Machine-learning estimates, not calculations

P-3m1 MgO2H2(0001) on R3m MoS2(0001) | estimated r2SCAN+rVV10 | work of separation 0.3 J/m2
LaZn(100) (Pm-3m)/Ti2AlC(0001) (P63/mmc) interface | estimated r2SCAN+rVV10 | work of separation 3.3 J/m2
ScSi(010) (Cmcm)/VIr3(100) (Pm-3m) interface | estimated r2SCAN+rVV10 | work of separation 4.8 J/m2
Ti(10-11) (P63/mmc)/K3AuO(100) (Pm-3m) interface | estimated r2SCAN+rVV10 (remark: this method failed a lab check: work of separation) | work of separation 1.2 J/m2
AlInN2(010) (Pmc21) [wurtzite (10-10)]/SrBi2Ta2O9(110) (Cmc21) interface | estimated r2SCAN+rVV10 | work of separation 1.5 J/m2
ZrN(100) (Fm-3m)/Nb4N5(001) (I4/m) interface | estimated r2SCAN+rVV10 | work of separation 2.6 J/m2
Ni3P(110) (I-4)/TlBiS2(10-14) (R-3m) interface | estimated r2SCAN+rVV10 (remark: this method failed a lab check: work of separation) | work of separation 1.4 J/m2
Pm-3m YPd3(111) on Fm-3m HoAs(100) | estimated r2SCAN+rVV10 | work of separation 2 J/m2
CuPd(110) on LaGaO3(100) (orthorhombic perovskite structure) | estimated r2SCAN+rVV10 (remark: this method failed a lab check: a work of adhesion's change between two substrates) | work of separation 1.5 J/m2
Mo2N(001) (I41/amd)/CdSnAs2(100) (I-42d) interface | estimated r2SCAN+rVV10 (remark: this method failed a lab check: work of separation) | work of separation 2.1 J/m2
Y3Ge5(011) (Fdd2)/TaB(111) (Cmcm) interface | estimated r2SCAN+rVV10 | work of separation 3 J/m2
LaRu2(111) (Fd-3m)/BeO(0001)B (P63mc) interface | estimated r2SCAN+rVV10 (remark: this method failed a lab check: work of separation) | work of separation 2.2 J/m2
InGaN2(010) (Pmc21) [wurtzite (10-10)]/YOF(0001) (R-3m) interface | estimated r2SCAN+rVV10 | work of separation 0.7 J/m2
ErAs(100) (Fm-3m)/ZrRu(111) (Pm-3m) interface | estimated r2SCAN+rVV10 | work of separation 2.7 J/m2
ZrSi2(010) (Cmcm)/WC(11-20) (P-6m2) interface | estimated r2SCAN+rVV10 | work of separation 4.5 J/m2
CuAu(101)/ZnF2(100) interface | estimated r2SCAN+rVV10 (remark: this method has passed no lab check, and failed one on pairs that react) | work of separation 0.4 J/m2